Rough figures, taken from calculations and perturbed at random.

Our approximate HSE06 estimate of the Eb for neutral defects (positive = bound) for a tin dopant on a germanium site paired with a gallium dopant on a silicon site (SnGe–GaSi) in zinc-blende SiGe (an ordered alloy) (remark: Sn_Ge(0) can rearrange into a lower defect) is about -0.29 eV.
Estimated Eb for Zr_La^{-1} + V_La^{-3} -> (Zr_La–V_La)^{-4} (positive = bound) for Zr on La's site next to a vacancy of La in hexagonal La2O3 (P-3m1) (remark: the host may rearrange around Zr_La–v_La(-4); Zr_La–v_La(-4) may not be converged) (approximate PBE0): about -0.3 eV.
[approximate r2SCAN with HSE06 band edges] The p-type Schottky barrier height for GaAs(100) covered by TaMoN (remark: this method failed its lab check) is about 0.6 eV.
With exchange and correlation described by approximate HSE06, the maximum E_saddle among steps that move the dopant for vacancy-mediated magnesium diffusion on the boron sublattice in zinc-blende BN (-4 charge state) (remark: The guest and the vacancy have formal charges of one sign, so they may repel, and be kept together only by the definition) is about 0.9 eV.
For the (-2/0) transition level above the valence band for hydrogen in an interstitial position paired with a titanium dopant on a hafnium site (H_i–Ti_Hf) in m-HfO2, the approximate PBE0 value is 5.48 eV.
Within approximate r2SCAN (VASP, unrelaxed, k points: 4), the shift in the Schottky barrier for electrons for substitutional Al on Si site 1 (2 Ge and 2 Si neighbors) in layer 4 of the a-Ti0.50(Si,Ge)0.50/Si0.5Ge0.5 interface (sample 14) comes to 0.53 eV.
